Rough figures, taken from calculations and perturbed at random.

The approximate r2SCAN+rVV10 with HSE06 band edges prediction for the hole barrier from the lower sheet into the upper of the 2D heterostructure InSe/WTeSe (remark: this method failed a lab check: barrier for holes) is 1.12 eV.
Here the binding energy (positive if they attract) (N_Si(+1) + Ni_i(0) → N_Si–Ni_i(+1)) for a N–Ni defect pair (N_Si–Niᵢ) in diamond cubic Si is given by approximate HSE as about 0.18 eV.
Based on approximate r2SCAN+rVV10 with HSE06 band edges, the electron barrier for a film of Zn(0001) on monoclinic tungsten trioxide-structured WO₃(001) is estimated at about 0.19 eV.
The approximate r²SCAN value of the upper bound on the migration barrier (in all three dimensions) for interstitial Ni (Niᵢ) diffusion in AlN (P6₃mc, No. 186, wurtzite, charge state +2, unpaired electrons: 2) is about 2.3 eV.
Within the approximate r²SCAN approximation, the conduction band offset (Ge less Si) for the interface of Ge on Si(001) takes the value 0.3 eV.
At the approximate r²SCAN level, the top of the highest hop in which the guest moves for Cu-vacancy-assisted migration of Cu-site Ru in Cu (Fm-3m, No. 225, fcc) is 0.9 eV.
Within the approximate HSE06 (Ansatz, unrelaxed) approximation, the segregation energy from the bulk for the Ga dopant occupying Si site 2 in layer 3 of an amorphous Ti₀.₅₀(Si,Ge)0.50 contact to Si₀.₅Ge₀.₅ (1 Ge and 3 Si nearest neighbors, sample 13) takes the value about -0.55 eV.
This section concerns the 2D heterostructure MoTe₂/In2Se3-tet (remark: this method failed a lab check: barrier for holes), whose hole barrier from the lower sheet into the upper in approximate r2SCAN+rVV10 with HSE06 band edges is about -0.7 eV.
For reference, the approximate PBE0 binding energy (positive if they attract) (Ge_Zr(-2) + F_i(-1) → Ge_Zr–F_i(-3)) for a Ge–F defect pair (Ge_Zr–Fᵢ) in m-ZrO₂ (remark: Ge_Zr–F_i can rearrange into a lower defect; F_i can rearrange into a lower defect) is 0.18 eV.
In the approximate r2SCAN+rVV10 with HSE06 band edges description of the Hf₃Si₂(110)/ZnWO₄(110) interface (remark: this method failed a lab check: a barrier's change between two metals on one substrate), the hole barrier is about 3.53 eV.
For the largely disordered SrZr–ZrO₂ interface, with 4.5 O/nm² at the interface (remark: a learned potential made the glass; doubtful), approximate r2SCAN with HSE06 band edges gives the hole barrier as about 5.07 eV.
Using approximate r²SCAN, we find that the segregation energy (from the interior of Si) for Sn in place of Ge or Si at the interface of Si0.5Ge0.5 on Si(111) (0.65×10¹⁴ per cm²) (remark: the alloy is an ordered stand-in) is -0.08 eV.
The hole barrier that approximate r2SCAN with HSE06 band edges assigns to VGe2 on SiGe(110) is 0.01 eV.
[approximate r2SCAN+rVV10 with HSE06 band edges] The electron barrier from the lower sheet into the upper for InSe on WTeSe is about -0.4 eV.
For In substituting for Ge or Si at the Ge/Si(111) heterointerface (at a coverage of 1.95 × 10¹⁴ atoms cm⁻²), approximate r²SCAN gives the segregation energy (from the interior of Si) as -0.47 eV.
For the segregation energy per defect of a Σ5(310) grain boundary in molybdenum with one carbon atom in interstice 1 and another replacing the host atom at the tight site, approximate r²SCAN yields -2.2 eV.
